Approximate values: calculated results with some random noise added.

Note that the approximate DFT-HSE06 metastable transition level above valence band (-1/-2) for a complex of a Ga atom occupying a Si lattice site and H in an interstitial position in α-quartz SiO2 (P3221, no. 154) is 5.1 eV.
Q: What is the approximate DFT-HSE06 binding energy (positive if they attract) (between neutral defects) for a complex of a substitutional In impurity and a substitutional Pt impurity in Si? A: 1.43 eV.
The binding energy (positive if they attract) (Ga_As(-1) + N_As(0) → Ga_As–N_As(-1)) for Ga on As's site next to N on As's site in zinc-blende GaAs (F-43m), according to approximate DFT-HSE06, is about 0.09 eV.
Method: approximate DFT-HSE06; property: energy relative to the main interface site (in place of As, in the interior of In0.5Al0.5As); structure: substitutional Se on the As or P site at the In0.5Al0.5As/InP(001) heterointerface (incorporated dose: 1.43x10^14 at/cm2); value: 0.1 eV.
We consider C_As at the AlAs/GaAs(001) interface (incorporated dose: 1.56x10^14 at/cm2), for which the approximate DFT-r2SCAN partition energy (inside AlAs less inside GaAs) is -0.38 eV.
Turning to Mn in place of Al or In at the interface of In0.5Al0.5As on InP(001) (1.43×10¹⁴ per cm²), the approximate DFT-r2SCAN energy relative to the main interface site (in place of Al, in the interior of In0.5Al0.5As) amounts to about 0.0 eV.
For a complex of a Cu atom occupying a Ga lattice site and a Zn atom occupying a Ga lattice site in GaAs, the transition level below conduction band (-1/-2) expected from approximate DFT-HSE06 is about 0.73 eV.
This section concerns Na-doped Ru at 800 K, whose free energy of segregation to grain boundaries in approximate DFT-r2SCAN is -1.04 eV.
Note that the approximate PBE0 binding energy (positive if they attract) (Ca_Al(0) + H_i(+1) → Ca_Al–H_i(+1)) for Ca on Al's site next to interstitial H in wurtzite AlN (P63mc) is 1.29 eV.
For reference, the approximate DFT-r2SCAN segregation energy at the deepest site for Ta-doped hcp-Co at 800 K is -0.35 eV.
The approximate HSE06 with spin–orbit coupling number for the segregation energy from the bulk of the Al_Ge substitutional defect with 1 Ti, 3 Ge and 1 Si nearest neighbors at site 4 in plane 2 of Si0.5Ge0.5/a-Ti0.33(Si,Ge)0.67 interface sample 4 is -0.86 eV.
The approximate DFT-r2SCAN functional places the free energy of segregation to grain boundaries for Ag-doped Ta at 400 K at -0.53 eV.
In approximate DFT-HSE06, the segregation energy (from the interior of Si) associated with Tl replacing Ge or Si at the interface between Si0.75Ge0.25 and the Si(001) substrate (incorporated dose: 1.69x10^14 at/cm2) (remark: the alloy is an ordered stand-in) is about -0.21 eV.
For a system consisting of a complex of a Mg atom occupying an In lattice site and a Mg atom occupying an In lattice site in bixbyite In2O3 (Ia-3, no. 206), the approximate DFT-HSE06 metastable transition level above valence band (-1/-2) is 1.50 eV.
With exchange and correlation described by approximate r2SCAN+rVV10 with HSE06 band edges, the electron barrier from the lower sheet into the upper for monolayer GeSe stacked on monolayer HgI2 is 0.7 eV.
The approximate r2SCAN+rVV10 data give the unrelaxed work of separation for monolayer MoSSe (S side down) supported on Pt(100) as about 2.0 J/m².
Within the approximate DFT-HSE06 approximation, the binding energy (positive if they attract) (Al_Zr(+1) + La_Hf(+1) → Al_Zr–La_Hf(+2)) for a complex of an Al atom occupying a Zr lattice site and a La atom occupying a Hf lattice site in ZrHfO4 (Pc, no. 7, ordered alloy) (remark: the host may rearrange around Al_Zr–La_Hf(+2); the host may rearrange around Al_Zr(+1); the host may rearrange around La_Hf(+1)) takes the value about 0.92 eV.
Question: For a complex of a P atom occupying a Se lattice site and a vacancy on the Se sublattice in 2H-WSe2, what is the transition level above valence band (0/-1) in approximate DFT-HSE06? Answer: about 0.7 eV.
